Estimates, from a fitted model

For each compound: ML-estimated melting point [kelvins]; ML-estimated energy of formation [eV/at.]; ML-estimated highest optical mode frequency [cm-1]; ML-estimated rigidity [GPa]; ML-estimated polycrystalline Young's modulus [GPa]
KSiSN, 1145 -1.2 1100 21 52
BTe2, 888 0.07 682 13 33
HoS6, 736 -0.8 535 12 30
Pr5S2F11, 1673 -4.0 458 45 110
Yb6Zn23, 972 -0.31 217 33 90
Hf3Zn26Fe8, 1231 -0.14 290 57 150
ZrSnIr2, 2152 -0.73 182 78 200
K3NdO6, 1124 -1.8 821 18 47
Cs3Cd2Br7, 757 -1.6 183 7.6 20
CuI2, 649 -0.23 184 9 23
KSnI3, 618 -1.0 126 6.9 18
S3Fe2Se2, 1109 -0.42 445 73 170
NiH2, 902 0.01 1176 60 160
LiReNi2N4, 1422 -0.19 817 74 180
LuGa2, 1547 -0.63 244 52 130
Cs3RhCl6, 836 -1.8 329 6.7 17